Task: estimate the ML-r2SCAN+rVV10 result for amorphous Si0.76Ta0.24O0.788N0.888 (remark: a learned potential made the glass).
Answer: formation energy relative to the pure elements -1.90 eV/atom

Task: estimate the ML-r2SCAN meta-GGA result for amorphous Fe59P33Ge8 (remark: a learned potential made the glass).
Answer: formation energy relative to the pure elements -0.08 eV/atom